ML-DFT-r2SCAN gives the largely disordered BeIr/amorphous Al₂O₃ interface (remark: a learned potential made the glass; this method failed a lab check) an effective gate work function φm,eff of 4.58 eV.

ML-r2SCAN+rVV10 gives the (100) surface of CsAgTe (space group Cmcm) a VBM depth below vacuum of 4.28 eV.

ML-r2SCAN+rVV10 predicts that a cubic CdSe (110)/CaPdO₃ (110) [Cmcm] stack (remark: this method failed a lab check) has a work per unit area to separate the interface into two free surfaces of 1.28 J/m².

ML-r2SCAN+rVV10 with HSE06 band edges predicts that ML Bi₂Te₃ in contact with ZrSiTe (remark: this method failed a lab check) has an n-SBH of -0.11 eV.

ML-r2SCAN+D4 predicts that a Bi₄O₅Br₂(100) slab (space group P2₁) has an E_surf of 0.30 J/m².

ML-r2SCAN+rVV10 gives niobium monotelluride (space group P2₁/m) an estimated energy gap of 0.00 eV.

ML-r2SCAN+rVV10 gives the (11-24) surface of BaGa8Ge2C10 (space group P63mc) an E_surf of 1.60 J/m².

ML-r2SCAN+rVV10 predicts that amorphous Al60Si28Ti12 oxide (remark: a learned potential made the glass) has a mass per unit volume of 2.97 g/cm^3.

ML-HSE06 with spin–orbit coupling predicts that a GaAs/InGaP (In content 62.5%) heterostructure, (110) orientation, at the in-plane lattice constant of Al₀.₂₅Ga₀.₇₅As (remark: this method failed a lab check) has a band offset CBM(second layer) − CBM(first layer) of 0.07 eV.

ML-r2SCAN with HSE06 band edges gives a Br interstitial defect in LaSb₅O₁₂ (space group R3̄m) (at the chemical potential limit most favorable to the defect) (remark: further charges may be stable) an E_form (EF at midgap) of 3.48 eV.

ML-r2SCAN+rVV10 predicts that a-Ge₀.₅₂As₀.₄₈ (remark: a learned potential made the glass) has a modulus of elasticity of 52.8 GPa.

ML-r2SCAN+rVV10 gives a-Hf₀.₇₆Sc₀.₂₄Ox (remark: a learned potential made the glass) a formation energy of -3.76 eV/atom.